# Learned estimates of DFT results (not calculations)

[ML-r2SCAN] ZnO (000-1) covered by Rh₂Si: interfacial energy γ = 0.89 J/m^2
[ML-r2SCAN] amorphous Sc55Sb45 oxynitride with 27% N (remark: a learned potential made the glass): E_form = -2.10 eV/atom
[ML-r2SCAN with HSE06's shift] amorphous As₁₅P₁₈Se₁₆Te₅₁ (remark: a learned potential made the glass; this method failed a lab check): estimated Tauc-plot optical bandgap = 0.73 eV
[ML-HSE06 with spin-orbit coupling where it matters, over all directions] monoclinic Au₃Ce₃Sb₄ [#14]: conduction-band effective mass = 0.46 m₀
[ML-r2SCAN+rVV10] monoclinic Ag₆Au₂Ba₂₆Bi₃Ni₃ [#6]: estimated energy band gap = 0.00 eV
[ML-r2SCAN+rVV10] GaSb (110) [F-43m] on top of GaN (111)A [F-43m] (remark: this method failed a lab check): ideal work of separation (W_sep) = 1.80 J/m^2
[ML-r2SCAN] Mn5As4 [P-43m], (210) surface: workfunction = 4.72 eV
[ML-r2SCAN+rVV10 with HSE06 band edges] Pnma GeSe(100) on R-3m RbLaO2(10-14): valence-band offset (GeSe minus RbLaO₂) = 1.55 eV
[ML-HSE06] Bi2Cu2O2TeS [P-1]: estimated energy band gap = 0.87 eV
[ML-r2SCAN] (110)-oriented monoclinic NaO₈Ta₄ surface [#8]: workfunction = 3.35 eV
[ML-r2SCAN+rVV10] Tb4As3WSe4 [I4/mmm]: G-modulus = 53 GPa
[ML-r2SCAN] CaP10O10S6 [C2/c]: conduction-band effective mass = 3.4 m₀
[ML-r2SCAN] amorphous B₀.₉₄Si₀.₀₆O₁.₅₃ (remark: a learned potential made the glass): zero-frequency dielectric constant = 3.64
[ML-r2SCAN] (110)-oriented tetragonal MgMoO₄W surface [#91]: E_ads(H) from r2SCAN = -0.66 eV
[ML-r2SCAN+rVV10] Ca (001)/Ti-terminated aluminium diboride-type TiB₂ (0001) (remark: this method failed a lab check): separation work = 2.00 J/m^2
[ML-r2SCAN] tetragonal Al₈Cd₂Cu₃GaSn [#123]: free-carrier plasma frequency = 6.94 eV